Machine-learning estimates for possibly hypothetical materials

We ran ML-HSE06 with spin–orbit coupling on the Al0.0625Ga0.9375As0.125Sb0.875/AlSb interface on GaSb(110) (remark: this method failed a lab check) and found that its conduction band step from Al0.0625Ga0.9375As0.125Sb0.875 to AlSb is 0.6 eV.